At the ML-HSE06 on a learned potential's paths level, P migration by the vacancy mechanism in TeP15Pt8 (P42/nmc) (path: the easiest) shows a diffusion barrier of 1.65 eV.
At the ML-r²SCAN+rVV10 level, a bilayer of SbOBr (remark: this method failed a lab check) shows a work of separation W_sep of 0.278 J m⁻².
At the ML-r²SCAN with HSE06 band edges level, the interface between YIr₂ and AlN(0001) (remark: this method failed a lab check) shows a Schottky barrier height for electrons of 3.09 eV.
According to ML-r2SCAN, Ga5Ni3Hg4Rh (Im-3m) has an estimated energy gap of 0.00 eV.
At the ML-r²SCAN+rVV10 level, amorphous Te-Se-Si-Ge (31 at.% Se, 19 at.% Si and 9 at.% Ge, balance Te) (remark: a learned potential made the glass) shows a density (d) of 4.34 g cm⁻³.
According to ML-r²SCAN+rVV10, BiB₃O₆ (I4̄c2) has an estimated energy gap of 4.09 eV.
At the ML-r2SCAN level, VGe2 on c-BN(001) shows an interface energy E_int of 4.08 J m⁻².
At the ML-r²SCAN+rVV10 level, a (001)-oriented surface of BeZnSi₂N₄ (I4̄) shows a surface formation energy of 3.17 J m⁻².
According to ML-r²SCAN+rVV10, Cmcm ZrSi(010) on P41212 Ti5Si4(100), fit 2 (remark: this method failed a lab check) has a W_sep of 3.10 J m⁻².
At the ML-r²SCAN+rVV10 level, N and O on each other's sites in P4H4O2N2 (P-1) (charge: 0) shows a total energy change on exchanging the positions of two nearby atoms of 0.43 eV.
At the ML-r2SCAN level, a (112̄0)-oriented surface of Ru₆Zn₇ (R3̄m) shows a work function Φ of 4.50 eV.
At the ML-PBEsol level, the (100) surface of MgSb8 (Cmcm) shows a surface formation energy of 0.32 J m⁻².
According to ML-PBEsol, KY₃Ru₈ (R3m) has a bulk modulus B of 156 GPa.
At the ML-r²SCAN+rVV10 level, monolayer HfS2 on NbSe2 shows a work of separation without relaxation of 0.26 J m⁻².
At the ML-HSE06 level, a (100)-oriented surface of Zn₂HgO₃ (Imm2) (from the bulk band edges) shows an ionization potential (IP) of 6.51 eV.
At the ML-r²SCAN with HSE06's shift level, amorphous HfZrSiON (28.7 at.% Hf, 4.2 at.% Zr, 2.5 at.% Si, 52.3 at.% O and 12.3 at.% N) (remark: a learned potential made the glass; this method failed a lab check) shows an estimated optical band gap (Tauc) of 3.98 eV.
At the ML-r2SCAN level, the (102) surface of SrMg8Hg16Cd7O32 (I-42m) shows a surface formation energy of 0.70 J m⁻².
According to ML-r2SCAN, the (01-11) surface of Ni3MoO6 (P-3m1) has an ionization potential (IP) of 5.85 eV.
At the ML-HSE06 level, Ba₃Y₂Cu₂PdO₁₀ (C2/m) shows an elastic shear modulus of 54 GPa.
At the ML-r2SCAN level, the (110) surface of LaCu4Si (Cmmm) shows a work function Φ of 3.24 eV.
At the ML-r2SCAN level, Ag₄Zn₂Sn (P1̄) shows a bulk modulus B of 87 GPa.
According to ML-r2SCAN, Zr₃In₃AgB₆W₂ (P4/mmm) has an estimated energy gap of 0.00 eV.
According to ML-r²SCAN+U, gamagarite (Ba₂FeV₂O₈(OH)) has an ε_inf of 3.96.
According to ML-r2SCAN, a neutral Sc vacancy in Sc₃CuZn₃ (Imm2) (scandium chemical potential at its upper limit) has a ΔE_f of 2.32 eV.